These calculated values have been blurred a little, so none is exact

[approximate HSE06] θ-Al2O3, Si at a site normally held by Al in the first coordination shell of N at a site normally held by O: complex binding energy for total charge +1 = 0.25 eV
[approximate HSE06] 4H-SiC, Al on Si's site next to interstitial C: equilibrium binding energy at the valence band's top = 1.56 eV